Surrogate-model predictions

Within ML-r²SCAN+rVV10, a P41212 Ti5Si4 (101)/R-3c Ni3C (10-14) junction is found to have a work of separation of 4.34 J/m². Within ML-r²SCAN+rVV10, Im-3m Ra(110) on Fm-3m PtSn2(110) is found to have a work of separation of 1.55 J/m². a Pnma NiGe (001)/P6/mmm NbAu2 (11-20) junction was studied in ML-r²SCAN+rVV10, where its work of separation equals 2.98 J/m². a Pm-3m TmAu (100)/Pnma SrRuO3 (010) junction was studied in ML-r²SCAN+rVV10, where its work of separation equals 4.88 J/m². a P6322 BaAl2O4 (0001)/R-3m LiRhO2 (0001) junction was studied in ML-r²SCAN+rVV10, where its work of separation equals 2.23 J/m². Within ML-r²SCAN+rVV10, the Sb (0001)/fluorite-structured PbF2 (111) interface (remark: this method failed a lab check: a work of adhesion's change between two substrates) is found to have a work of separation of 0.31 J/m². Within ML-r²SCAN+rVV10, a Pm-3m RuAl (110)/Pm-3m ScAl3 (110) junction is found to have a work of separation of 4.07 J/m². an I4/mmm HfH2 (112)/C2/m Nb2Se (100) junction was studied in ML-r²SCAN+rVV10, where its work of separation equals 1.9 J/m². a Fm-3m Rb2O (111)/Pnnm FeP2 (010) junction was studied in ML-r²SCAN+rVV10, where its work of separation equals 0.53 J/m². a Pm-3m NbRh3 (100)/I4/mcm W2B (001) junction was studied in ML-r²SCAN+rVV10, where its work of separation equals 6.49 J/m². a Pm-3m TbHg (111)/P63/mmc AuSn (0001) junction was studied in ML-r²SCAN+rVV10, where its work of separation equals 3.01 J/m². Within ML-r²SCAN+rVV10, a P63/mmc Co (10-10)/Pnma NdBO3 (100) junction (remark: this method failed a lab check: work of separation) is found to have a work of separation of 1.42 J/m². Within ML-r²SCAN+rVV10, a Fm-3m YP (100)/Cmcm BaPd (010) junction is found to have a work of separation of 0.76 J/m². Within ML-r²SCAN+rVV10, a P-6m2 TaN (10-10)/P4/nmm NaMgAs (001) junction (remark: this method failed a lab check: work of separation) is found to have a work of separation of 0.59 J/m². Fd-3m PrMg2(111) on Pmmn Cu3Al(100) was studied in ML-r²SCAN+rVV10, where its work of separation equals 2.33 J/m². a Fd-3m SrPd2 (111)/P4/nmm LaSF (001) junction was studied in ML-r²SCAN+rVV10 (remark: this method failed a lab check: work of separation), where its work of separation equals 1.26 J/m².